At the ML-r2SCAN level, intermetallic ScCu3Zn9 in C2/m shows an estimated band gap of 0.00 eV. According to ML-r2SCAN, intermetallic Ca2Au4Ti3Zn in P-4m2 has an estimated band gap of 0.00 eV.